Within ML-r²SCAN, amorphous silicon aluminum yttrium titanium oxynitride (Al/(Si+Al+Y+Ti) = 0.28, Y/(Si+Al+Y+Ti) = 0.12, Ti/(Si+Al+Y+Ti) = 0.06, N/(N+O) = 0.36) (remark: a learned potential made the glass) is found to have an energy of formation of -2.36 eV atom⁻¹.

amorphous Al33Sr27Ta27Si13 oxide was studied in ML-r²SCAN (remark: a learned potential made the glass), where its energy of formation equals -3.15 eV atom⁻¹.

a-Al₀.₉₂Y₀.₀₈Ox was studied in ML-r²SCAN (remark: a learned potential made the glass), where its energy of formation equals -3.17 eV atom⁻¹.

Within ML-r²SCAN, amorphous Al47Si37La16 oxynitride with 11% N (remark: a learned potential made the glass) is found to have an energy of formation of -2.93 eV atom⁻¹.

amorphous silicon magnesium oxynitride (Mg/(Si+Mg) = 0.38, N/(N+O) = 0.17) was studied in ML-r²SCAN (remark: a learned potential made the glass), where its energy of formation equals -2.56 eV atom⁻¹.

a-Ta₀.₄₅Si₀.₂₈Y₀.₂₇O₂.₀₉ was studied in ML-r²SCAN (remark: a learned potential made the glass), where its energy of formation equals -3.17 eV atom⁻¹.

a-Si₀.₆₈La₀.₁₈Al₀.₀₈Ti₀.₀₆O₁.₈₇ was studied in ML-r²SCAN (remark: a learned potential made the glass), where its energy of formation equals -3.10 eV atom⁻¹.

amorphous silicon yttrium aluminum oxynitride (Y/(Si+Y+Al) = 0.26, Al/(Si+Y+Al) = 0.06, N/(N+O) = 0.12) was studied in ML-r²SCAN (remark: a learned potential made the glass), where its energy of formation equals -2.90 eV atom⁻¹.